Machine-learning estimates, not calculations

When the Gd2BiO2(101)/Cd(10-11) interface is calculated with ML-estimated r2SCAN+rVV10, the work per unit area to separate the interface into two free surfaces is 0.78 J/m2. When the MnAs(10-10)/Mo2B(001) interface is calculated with ML-estimated r2SCAN+rVV10, the work per unit area to separate the interface into two free surfaces is 3.23 J/m2. We ran ML-estimated r2SCAN+rVV10 on Pm-3m TmTl(110) on Pna21 CdP2(110) (remark: this method failed a lab check: work of separation) and found that its work per unit area to separate the interface into two free surfaces is 1.55 J/m2. We ran ML-estimated r2SCAN+rVV10 on the TaN(11-20) [P-6m2]/hexagonal GaN(11-20) interface (remark: this method failed a lab check: work of separation) and found that its work per unit area to separate the interface into two free surfaces is 2.85 J/m2. When Fd-3m Ge(111) on Pnma YCuS2(001) is calculated with ML-estimated r2SCAN+rVV10, the work per unit area to separate the interface into two free surfaces is 0.85 J/m2. We ran ML-estimated r2SCAN+rVV10 on Pm-3m NbIr3(110) on F-43m ZnSe(110) (remark: this method failed a lab check: work of separation) and found that its work per unit area to separate the interface into two free surfaces is 2.42 J/m2. We ran ML-estimated r2SCAN+rVV10 on the Na3Sb(0001)/Sc2O2S(0001) interface and found that its work per unit area to separate the interface into two free surfaces is 0.46 J/m2. We ran ML-estimated r2SCAN+rVV10 on the Sr(10-10)/HgIn(10-14) interface and found that its work per unit area to separate the interface into two free surfaces is 1.75 J/m2. When K(110) on V-ended V3Si(001) (A15 structure) is calculated with ML-estimated r2SCAN+rVV10 (remark: this method has passed no lab check, and failed one on pairs that react), the reversible work per unit area to separate the interface into two free surfaces is 0.91 J/m2. We ran ML-estimated r2SCAN+rVV10 on the FeCo(110)/CuPN2(110) interface (remark: this method failed a lab check: work of separation) and found that its work per unit area to separate the interface into two free surfaces is 2.68 J/m2. When the Nb3Au(100)/CaMoO4(001) interface is calculated with ML-estimated r2SCAN+rVV10 (remark: this method failed a lab check: work of separation), the work per unit area to separate the interface into two free surfaces is 2.06 J/m2. We ran ML-estimated r2SCAN+rVV10 on P4/mmm CoPt(100) on Pm-3m Cu3Au(110) and found that its work per unit area to separate the interface into two free surfaces is 4.34 J/m2. When the t-HfO2(001)/Ga3PO7(11-20) interface is calculated with ML-estimated r2SCAN+rVV10, the work per unit area to separate the interface into two free surfaces is 1.81 J/m2. When Cmcm HfTe5(010) on I4/mmm Ba2ZnN2(101) is calculated with ML-estimated r2SCAN+rVV10 (remark: this method failed a lab check: work of separation), the work per unit area to separate the interface into two free surfaces is 0.55 J/m2. When Fm-3m Ca(110) on P4/mmm MnPd(001) is calculated with ML-estimated r2SCAN+rVV10, the work per unit area to separate the interface into two free surfaces is 2.4 J/m2. When P63/mmc Pt2Si3(10-10) on Pm-3m ThRh3(100) is calculated with ML-estimated r2SCAN+rVV10, the work per unit area to separate the interface into two free surfaces is 4.78 J/m2. We ran ML-estimated r2SCAN+rVV10 on the Ni2Si(101)/TlInTe2(110) interface (remark: this method failed a lab check: work of separation) and found that its work per unit area to separate the interface into two free surfaces is 1.49 J/m2. When P4/nmm ZrS(001) on I4/mmm ZrAl3(001) is calculated with ML-estimated r2SCAN+rVV10, the work per unit area to separate the interface into two free surfaces is 1.02 J/m2. When the V3Si(100)/CaTi2O4(001) interface is calculated with ML-estimated r2SCAN+rVV10, the work per unit area to separate the interface into two free surfaces is 3.01 J/m2. When the Nb3Al2C(100)/W5Si3(110) interface is calculated with ML-estimated r2SCAN+rVV10, the work per unit area to separate the interface into two free surfaces is 4.4 J/m2. When Fm-3m PbSe(111) on P-3m1 MgBr2(0001) is calculated with ML-estimated r2SCAN+rVV10, the work per unit area to separate the interface into two free surfaces is 0.15 J/m2. We ran ML-estimated r2SCAN+rVV10 on the Cu(110)/CuAlSe2(110) interface (remark: this method failed a lab check: work of separation) and found that its work per unit area to separate the interface into two free surfaces is 1.31 J/m2. We ran ML-estimated r2SCAN+rVV10 on the HfSe3(001)/CsH(100) interface and found that its work per unit area to separate the interface into two free surfaces is 0.3 J/m2. We ran ML-estimated r2SCAN+rVV10 on Hf(0001) on top of NiGe(111) (remark: this method has passed no lab check, and failed one on pairs that react) and found that its reversible work per unit area to separate the interface into two free surfaces is 3.81 J/m2.